## tetragonal Zr3SbSe8 (space group I4)
ML-r2SCAN+rVV10 results
cohesive energy per atom with spin-orbit coupling (SOC): 4.6 eV atom⁻¹

## In3CuO6 (space group P-1)
ML-r2SCAN shifted to the HSE06 gap results
direct absorption edge (α = 10 μm⁻¹): 2.6 eV

## orthorhombic Sm2GeO5 (space group Pnma)
ML-r²SCAN results
θD: 446 K

## orthorhombic GaCu6 (space group Immm)
ML-r²SCAN results
reflectance at a wavelength of 450 nm: 53 %

## cubic InGaAuTi (space group Im-3m)
ML-r²SCAN results
absorptive part of the interband relative permittivity at 1 eV: 27

## monoclinic IrGe2 (space group C2/m)
ML-r²SCAN results
bulk modulus: 157 GPa

## rhombohedral Ga4Ni2CoSc (space group R-3m)
ML-r²SCAN results
spin polarisation P(EF): 0 %

## CuTe (001) (Pmmn) deposited on Ti3O (10-11) (P-31c), fit 3
ML-r2SCAN+rVV10 results
work function of CuTe minus that of Ti3O: 1.2 eV